Estimated by a model fitted to DFT

rhombohedral NaNO3(10-11)/α-BiTaO4(010) / ML-r²SCAN+rVV10 / interface separation energy 0.5 J/m^2